Q: What does ML-DFT (r2SCAN) give for Ag2MgTe2 (P21/c)?
A: The electron DOS mass m_de is 0.159 m_0.